Estimates from a network trained on simulations for possibly hypothetical materials (not simulated directly):

When Ag2Zr(PO4)2 in P-3, No. 147 is calculated with ML-DFT (r2SCAN), the enthalpy of formation is -2.25 eV/atom.